Calculated results with some random noise added

monoclinic hafnium oxide, pair made of hafnium-site indium and oxygen-site nitrogen by approximate HSE06 -> binding energy (positive if they attract) (between neutral defects) 1.23 eV
4H-silicon carbide [P6₃mc], pair made of silicon-site beryllium and silicon-site phosphorus by approximate HSE06 -> transition level above valence band (0/-1) 0.75 eV
corundum (alumina), pair made of aluminum-site silicon and aluminum-site zirconium by approximate HSE06 (remark: some electrons of Si_Al–Zr_Al(-3) may be the host's own; some electrons of Si_Al(-2) may be the host's own) -> binding energy (positive if they attract) (Si_Al(-2) + Zr_Al(-1) → Si_Al–Zr_Al(-3)) 1.5 eV